Predictions of a model fitted to DFT:

At the ML-DD-RSH-CAM level, a C-for-N substitution in orthorhombic AlZnON (Pmc2₁) (remark: further charges may be stable) shows an acceptor ionization energy (0/-) of 2.49 eV.
At the ML-r2SCAN level, Cu/Ag site exchange in rhombohedral AgCu₂Ba (R-3m) (charge: 0) shows a formation energy of a close antisite pair of 0.20 eV.
At the ML-HSE06 with spin–orbit coupling level, a Ge/ZnS₀.₃₁₂₅Se₀.₄₃₇₅Te₀.₂₅ heterostructure, (110) orientation, at the in-plane lattice constant of GaAs (remark: this method failed a lab check) shows an electron barrier from Ge into ZnS₀.₃₁₂₅Se₀.₄₃₇₅Te₀.₂₅ of 0.10 eV.
At the ML-r²SCAN with HSE06 band edges level, VPt2 on 4H-SiC(0001) (remark: this method failed a lab check) shows a Schottky barrier height for electrons of 1.80 eV.
According to ML-r2SCAN, orthorhombic Ti₉Hf₃C₈ (Pnma) has a formation energy from the elements of -0.88 eV/atom.
At the ML-r²SCAN+rVV10 level, glassy 60.1SiO₂–25.9B₂O₃–14P₂O₅ (mol%) (remark: a learned potential made the glass) shows a mass per unit volume of 2.18 g/cc.
According to ML-r²SCAN+rVV10, tetragonal GaNaTe₂(1 0 2) (I-42d) has an E_surf of 0.37 J/m2.
According to ML-r2SCAN, the neutral N vacancy in monoclinic VCrZn₂N₄ (P2/m) (under nitrogen-rich conditions) has a defect formation enthalpy ΔHf of 0.24 eV.
According to ML-r²SCAN+rVV10, the (13-3) surface of InAl2P3 (Cc) has an IP of 5.82 eV.
At the ML-r²SCAN+rVV10 level, amorphous Hf56B44 oxide (remark: a learned potential made the glass) shows a formation energy E_f of -3.26 eV/atom.
At the ML-r²SCAN+rVV10 level, KLiMgBr4 (Imma) shows a conduction-band effective mass of 0.37 m_0.
At the ML-r²SCAN+rVV10 level, monoclinic C₇H₈N₄S (P2₁) shows a formation energy from the elements of 0.02 eV/atom.
According to ML-r²SCAN+rVV10 with HSE06 band edges, an orthorhombic HfGeTe₄(010)/orthorhombic SiB₃(110) stack has a hole barrier from HfGeTe₄ into SiB₃ of 0.93 eV.
According to ML-r²SCAN, from the Fermi surface, tetragonal Rh₃Pd₂Cd₂Zn₈ (P4₂/mnm) has an average Drude plasma frequency of 4.69 eV.
According to ML-r²SCAN with HSE06 band edges, a Mo-for-As substitution in orthorhombic Ba₃AsN (Pnma) (remark: further charges may be stable) has a (+/0) CTL above the VBM of 0.82 eV.
According to ML-r2SCAN, orthorhombic HgAg₅Ti(1 0 1) (Pmma) has a work function Φ of 4.33 eV.